# Machine-learning estimates for real and hypothetical materials

Calculations on an YIn3S6(010) slab [Cmc21, orthorhombic] (from the bulk band edges) with ML-DFT-HSE06 yield an ionization energy of 7.36 eV.
With ML-DFT-r2SCAN, we obtain for a zinc silicate-II(101) slab (from the bulk band edges) an ionization energy of 7.19 eV.
With ML-DFT-HSE06, we obtain for an Al4SiO8(110) slab [I213, cubic] (from the bulk band edges) an ionization energy of 9.12 eV.
Calculations on a Ca2Ge3S8(10-1) slab [C2, monoclinic] (from the bulk band edges) with ML-DFT-HSE06 yield an ionization energy of 6.95 eV.
Calculations on a BaSr2GaO4F(112) slab [I4/mcm, tetragonal] (from the bulk band edges) with ML-DFT-HSE06 yield an ionization energy of 4.78 eV.
Calculations on the (100) surface of YAlO3 [Pnma] (from the bulk band edges) with ML-DFT-HSE06 yield an ionization energy of 7.81 eV.
With ML-DFT-r2SCAN, we obtain for an ErSiP4(010) slab [Pbam, orthorhombic] (from the bulk band edges) (remark: 4f levels left out) an ionization energy of 5.30 eV.
Calculations on a Rb3TlZn3Te5(011) slab [P21/c, monoclinic] (from the bulk band edges) with ML-DFT-HSE06 yield an ionization energy of 4.45 eV.
With ML-DFT-r2SCAN, we obtain for a NH2TeF5(001) slab [P21, monoclinic] (from the bulk band edges) an ionization energy of 9.10 eV.
Calculations on a Cs6Li3GaSb4(10-14) slab [P63/mmc, hexagonal] (from the bulk band edges) with ML-r2SCAN+rVV10 yield an ionization energy of 2.60 eV.
Calculations on the (01-18) surface of AlGaP2 [R3m] (from the bulk band edges) with ML-DFT-HSE06 yield an ionization energy of 5.94 eV.
With ML-DFT-HSE06, we obtain for the (111) surface of GaVO4 [Cmcm] (from the bulk band edges) an ionization energy of 9.24 eV.
With ML-DFT-HSE06, we obtain for a CdAl2Te4(100) slab [Pc, monoclinic] (from the bulk band edges) an ionization energy of 6.28 eV.
With ML-DFT-HSE06, we obtain for the (120) surface of RbHBrF [Cm] (from the bulk band edges) an ionization energy of 7.02 eV.
Calculations on a CsSc2(PO4)(SO4)2(010) slab [P-1, triclinic] (from the bulk band edges) with ML-DFT-HSE06 yield an ionization energy of 8.38 eV.
Calculations on a ZrAl2B28(01-2) slab [P1, triclinic] (from the bulk band edges) with ML-DFT-HSE06 yield an ionization energy of 5.10 eV.
Calculations on a Na5WSbSe8(010) slab [Pnc2, orthorhombic] (from the bulk band edges) with ML-DFT-HSE06 yield an ionization energy of 5.55 eV.
Calculations on a KLi7Co2O6(114) slab [C2/m, monoclinic] (from the bulk band edges) with ML-DFT-HSE06 yield an ionization energy of 3.95 eV.
With ML-DFT-r2SCAN, we obtain for the (11-20) surface of MgNiO2 [R3m] (from the bulk band edges) an ionization energy of 5.20 eV.
With ML-DFT-r2SCAN, we obtain for a Sr2SnF8(20-1) slab [C2/m, monoclinic] (from the bulk band edges) an ionization energy of 9.40 eV.
With ML-DFT-HSE06, we obtain for the (110) surface of CaHg3Ti4O12 [Im-3] (from the bulk band edges) an ionization energy of 7.19 eV.
Calculations on the (10-1) surface of In2CrF6 [P-1] (from the bulk band edges) with ML-DFT-r2SCAN yield an ionization energy of 4.87 eV.
With ML-r2SCAN+rVV10, we obtain for the (101) surface of Ba4As2O [I4/mmm] (from the bulk band edges) an ionization energy of 2.21 eV.
With ML-r2SCAN+rVV10, we obtain for the (100) surface of Bi2GeS4 [Pnma] (from the bulk band edges) an ionization energy of 5.44 eV.
Calculations on a CsLuMo2O8(10-1) slab [P2/c, monoclinic] (from the bulk band edges) with ML-DFT-HSE06 yield an ionization energy of 8.45 eV.
Calculations on the (0001) surface of BaCaGeB2O7 [P-3] (from the bulk band edges) with ML-DFT-r2SCAN yield an ionization energy of 4.55 eV.
Calculations on a CaFe2(P2O7)2(011) slab [P-1, triclinic] (from the bulk band edges) with ML-r2SCAN+U yield an ionization energy of 8.87 eV.
Calculations on a Mg2AuAlSe4(001) slab [I-42m, tetragonal] (from the bulk band edges) with ML-DFT-HSE06 yield an ionization energy of 7.17 eV.
Calculations on a GdMoO4Cl(001) slab [C2/m, monoclinic] (from the bulk band edges) with ML-DFT-HSE06 yield an ionization energy of 9.10 eV.
Calculations on the (11-20) surface of GaSiSe3 [R-3] (from the bulk band edges) with ML-DFT-HSE06 yield an ionization energy of 6.33 eV.
Calculations on the (001) surface of Li5CuS3 [C2/c] (from the bulk band edges) with ML-r2SCAN+rVV10 yield an ionization energy of 3.89 eV.
Calculations on the (11-20) surface of CaHgTe2 [R3m] (from the bulk band edges) with ML-r2SCAN+rVV10 yield an ionization energy of 5.09 eV.